Machine-learning estimates, not calculations

When the first-neighbour pair formed by Hf on the B sublattice and Hf occupying one B site in BN (space group F-43m) is calculated with ML-predicted HSE06 (remark: shallow levels aren't counted), the ε(-1/-2) − E_V is 5.76 eV.
When the Y_Si-Zr_Si complex in α-quartz SiO2 is calculated with surrogate HSE06, the pair binding energy at total charge -1 is -0.08 eV.
When the Ta_Hf-Li_i complex in monoclinic HfO2 is calculated with estimated HSE06, the charge-neutral pair binding energy is 0.82 eV.
When an extra, interstitial manganese atom beside a missing gallium atom in wurtzite GaN (space group P63mc) is calculated with estimated HSE06, the equilibrium binding energy at the valence band's top is 2.54 eV.
We ran surrogate hybrid DFT (HSE06) on a defect pair of a vanadium dopant on a silicon site and a cobalt interstitial in 4H-carborundum (remark: shallow levels aren't counted) and found that its ε(0/−) − E_v is 2.85 eV.
We ran estimated HSE06 on Nb on the Ga site paired with O at a Ga site in β-Ga2O3 (space group C2/m) and found that its binding energy for E_F pinned at mid-gap is 0.47 eV.
We ran ML-estimated HSE06 on a nearest-neighbor pair of substitutional Ti on the In sublattice and a Li_In substitution in InGaZnO4 (space group P2/m) (an ordered alloy) and found that its energy released by the reaction Li_In(-1) + Ti_In(+1) → Li_In–Ti_In(0) is 0.58 eV.
We ran ML-estimated HSE06 on the B-on-Si substitution immediately neighbouring the C_Ge substitutional defect in SiGe, ordered as zinc blende (the real alloy is random) and found that its binding energy evaluated at the conduction band's bottom is -0.48 eV.
When Re on the Al site next to S at an O site in theta-Al2O3 (space group C2/m) is calculated with ML-HSE06, the binding energy (positive if they attract) (Re_Al(+1) + S_O(0) → Re_Al–S_O(+1)) is 0.35 eV.
We ran ML-HSE06 on the -1 state of substitutional As on the O sublattice diffusing with a O vacancy in monoclinic ZrO2 and found that its diffusion barrier is 3 eV.
When the C_F-N_i complex in fluorite CaF2 is calculated with ML-estimated HSE06, the binding energy (positive if they attract) (C_F(0) + N_i(-1) → C_F–N_i(-1)) is 1.79 eV.
We ran estimated HSE06 on In occupying one Zn site paired with a single Mn interstitial at nearest-neighbour distance in wurtzite ZnO (space group P63mc) (remark: shallow levels aren't counted) and found that its transition level above valence band (+1/0) is 2.48 eV.
When a Sr atom occupying a Si site paired with a Na_i interstitial in hafnon, HfSiO4 is calculated with estimated HSE06, the binding energy (positive if they attract) (Sr_Si(-1) + Na_i(+1) → Sr_Si–Na_i(0)) is 1.02 eV.
When the Sb-on-Si substitution directly beside interstitial Be in diamond cubic Si (space group Fd-3m) is calculated with ML-predicted HSE06, the binding energy (attraction positive) for Sb_Si(+1) + Be_i(0) → Sb_Si–Be_i(+1) is 0.37 eV.
When the +1 state of Au_i in wurtzite BeO is calculated with ML-estimated r2SCAN, the long-range migration barrier is 0.72 eV.
We ran ML-estimated HSE06 on Sn occupying one Ge site directly beside Be at an interstitial site in diamond-cubic Ge (space group Fd-3m) and found that its pair binding energy at total charge +2 is 0.04 eV.